Estimated by a model fitted to DFT

In(101) deposited on YB₆(111) by estimated r²SCAN+rVV10 (remark: this method has passed no lab check, and failed one on pairs that react) => work of separation (WoS) 0.9 J m-2
body-centered cubic Na(111)/tetragonal ZrH₂(101) by estimated r²SCAN+rVV10 => work of interfacial separation 0.7 J m-2
β-Co(100)/rhombohedral Ga₂O₃(0001) by estimated r²SCAN+rVV10 (remark: this method failed a lab check: work of separation) => work of interfacial separation 1.6 J m-2
Ca(001) deposited on Ti₂N(110) by estimated r²SCAN+rVV10 (remark: this method has passed no lab check, and failed one on pairs that react) => work of separation (WoS) 1.8 J m-2
cubic LaS(100)/ε-Cu₁₅Si₄(100) by estimated r²SCAN+rVV10 => work of interfacial separation 1.7 J m-2
trigonal TiSe₂(0001)/cubic FeCo(110) by estimated r²SCAN+rVV10 => work of interfacial separation 1.5 J m-2
Na(110) on HfSi2(101) (C49 structure) by estimated r²SCAN+rVV10 (remark: this method has passed no lab check, and failed one on pairs that react) => work of separation (WoS) 1.1 J m-2
V(110) deposited on B-ended Ta₂B(001) by estimated r²SCAN+rVV10 (remark: this method has passed no lab check, and failed one on pairs that react) => work of separation (WoS) 5.5 J m-2
body-centered cubic Na(100)/NaCl-type LiI(100) by estimated r²SCAN+rVV10 (remark: this method failed a lab check: work of separation) => work of interfacial separation 0.3 J m-2
P4/nmm NdOBr(001) on I-42m Ag2ZnSnS4(001) by estimated r²SCAN+rVV10 => work of interfacial separation 0.4 J m-2
Ce(001) deposited on ZrSi₂(001) by estimated r²SCAN+rVV10 (remark: this method has passed no lab check, and failed one on pairs that react) => work of separation (WoS) 2.7 J m-2
β-TeO₃(0001)/rhombohedral CaPtF₆(011̄2) by estimated r²SCAN+rVV10 => work of interfacial separation 0.4 J m-2
V(110) deposited on Ta-ended tungsten carbide-type TaN(101̄2) by estimated r²SCAN+rVV10 (remark: this method has passed no lab check, and failed one on pairs that react) => work of separation (WoS) 4.3 J m-2
bct In(001)/B35 CoSn(101̄0) by estimated r²SCAN+rVV10 => work of interfacial separation 2.1 J m-2
orthorhombic CuSe₂(101)/tetragonal TaRu(110) by estimated r²SCAN+rVV10 => work of interfacial separation 3.6 J m-2
orthorhombic perovskite SrNbO₃(010)/orthorhombic Ru₂Si(001) by estimated r²SCAN+rVV10 => work of interfacial separation 2.8 J m-2
Fm-3m Ag(110) on P-3m1 Nd2O3(01-11) by estimated r²SCAN+rVV10 (remark: this method failed a lab check: work of separation) => work of interfacial separation 0.9 J m-2
P4/mmm FeNi(101) on P6/mmm SrAg5(0001) by estimated r²SCAN+rVV10 => work of interfacial separation 2.6 J m-2
face-centered cubic Al(111)/orthorhombic perovskite BaTiO₃(100) by estimated r²SCAN+rVV10 (remark: this method failed a lab check: work of separation) => work of interfacial separation 1.4 J m-2
orthorhombic LaRh(010)/rhombohedral Ti₅Al₂C₃(0001) by estimated r²SCAN+rVV10 => work of interfacial separation 2.6 J m-2
cubic ScS(100)/Cu3Au-type HfIr₃(110) by estimated r²SCAN+rVV10 => work of interfacial separation 3.1 J m-2
Cmc21 Sr2Nb2O7(010) on F-43m ZnSe(110) by estimated r²SCAN+rVV10 => work of interfacial separation 0.8 J m-2
Al(001) deposited on YAlO₃(010) by estimated r²SCAN+rVV10 (remark: this method failed a lab check: a work of adhesion's change between two substrates) => work of separation (WoS) 2.3 J m-2
cubic RuSi(110)/cubic Li₂Te(110) by estimated r²SCAN+rVV10 => work of interfacial separation 1.1 J m-2
tetragonal Sn(110)/C54 RuAl₂(001) by estimated r²SCAN+rVV10 (remark: this method failed a lab check: work of separation) => work of interfacial separation 2.1 J m-2
hexagonal YCu₅(101̄0)/cubic ScSe(100) by estimated r²SCAN+rVV10 => work of interfacial separation 1.4 J m-2
orthorhombic CrB(010)/orthorhombic PdSe₂(001) by estimated r²SCAN+rVV10 (remark: this method failed a lab check: work of separation) => work of interfacial separation 2.2 J m-2
body-centered cubic Nb(100)/tetragonal Cu₂CdGeSe₄(103) by estimated r²SCAN+rVV10 (remark: this method failed a lab check: work of separation) => work of interfacial separation 3.5 J m-2
cubic LaB₆(111)/orthorhombic ScAlN₂(100) [wurtzite (11-20)] by estimated r²SCAN+rVV10 (remark: this method failed a lab check: work of separation) => work of interfacial separation 2 J m-2
orthorhombic LaRh(010)/hexagonal close-packed Os(101̄0) by estimated r²SCAN+rVV10 => work of interfacial separation 3.3 J m-2
cubic Fe₄N(100)/triclinic HfZrO₄(001) [baddeleyite (001)] by estimated r²SCAN+rVV10 (remark: this method failed a lab check: work of separation) => work of interfacial separation 2.3 J m-2
Pm-3m ZrIr3(100) on Fm-3m Co2MnSi(211) by estimated r²SCAN+rVV10 => work of interfacial separation 4.9 J m-2